Surrogate-model predictions

| Compound | Symmetry | Functional | Remark | Result |
|---|---|---|---|---|
| glassy Hf25.4Mg11.9O62.7 | - | ML-r2SCAN+rVV10 | a learned potential made the glass | Young's modulus E 145 GPa |
| HfNSr | C2/m | ML-r²SCAN | - | resistivity ρ at 300 K 34.9 μΩ cm |
| GeIn4N8SiSn2 | I41/a | ML-r²SCAN | - | high-frequency dielectric constant 8.2 |
| AgH2SeTe4·2H2O | P212121 | ML-r²SCAN | - | conduction-band effective mass 1.00 mₑ |